Surrogate-model predictions

## F-43m ZnTe(111)B on F-43m CdSe(111)A
surrogate r2SCAN+rVV10 results
W_sep: 1.47 J/m^2

## cubic LaH2(111) grown on cubic RhSi(100)
surrogate r2SCAN+rVV10 results
W_sep: 2.33 J/m^2

## cubic TiN(100) grown on anti-ThCr2Si2-type La2BiO2(103)
surrogate r2SCAN+rVV10 results
W_sep: 1.14 J/m^2

## hexagonal Dy(0001) grown on hexagonal CuS(0001)
surrogate r2SCAN+rVV10 results
W_sep: 4.64 J/m^2